Surrogate-model predictions

| Crystal | Theory | Ideal work of separation (W_sep) [J m-2] |
|---|---|---|
| Pnma La2TiO5(001) on Pnma CaSnO3(001) | ML-predicted r2SCAN+rVV10 | 1.81 |